Estimates, from a fitted model

For each compound: ML-estimated bandgap [eV]; ML-estimated heat of formation [eV per atom]; ML-estimated Young modulus [GPa]; ML-estimated highest optical phonon frequency [cm⁻¹]
EuSr$_3$P$_3$ (P6$_3$/mmc) is 1.13 -1.34 68 272
Cu$_2$GeS$_{2.55}$Se$_{0.45}$ is 1.53 -0.36 79 399
Si$_3$PbO$_8$ is 3.66 -2.54 107 1139
Mg$_{0.24}$Zn$_{0.76}$O (P6$_3$mc) is 3.78 -2.11 122 591
Se0.01S0.99 is 2.68 -0.02 15.8 491
Na$_2$Li$_6$GdPS$_8$ is 3.22 -1.44 47.6 528
Na0.71K0.29Ag2PS4 is 2.88 -0.56 39.0 543
LuV$_2$BiO$_8$ is 2.59 -2.52 114 904
Mg$_2$AsSe$_4$ is 1.81 -0.88 51 325
Rb2TlI3 is 3.57 -1.31 14.9 94.4
MnAu2C4N4 is 3.39 0.31 28.4 2236
Te$_{12}$O$_7$ (P$\bar{1}$) is 1.49 -0.60 47.9 478
Ca$_8$Nb$_4$Si$_3$Cl$_2$O$_{23}$ is 4.30 -3.22 124 1052
Mn$_2$Tl$_3$CuS$_{12}$ is 1.41 -0.36 38.2 472
Rb$_2$TeNb$_2$ is 1.47 -0.40 33.9 240
Hf0.97Nb0.03S2 is 1.86 -1.76 65 333
Zn0.9Sr0.1PdF6 is 2.88 -1.92 58 599
Hf$_{0.83}$Y$_{0.17}$O$_{1.94}$ is 5.48 -3.84 237 785
LaCa3ScS6 is 2.63 -2.37 86 365
Gd$_2$CuO$_{3.2}$S$_{0.8}$ is 1.51 -2.84 138 574
Sn$_{0.85}$O$_{0.15}$Se is 0.94 -0.52 38.3 370
Ta1.95Nb0.05Ni3S8 (Pbam) is 0.91 -0.82 68 444
SrSiTl2S4 is 2.63 -1.11 35.0 527
Tb$_{2.85}$Dy$_{0.15}$AlNiSe$_7$ is 1.32 -1.58 79 343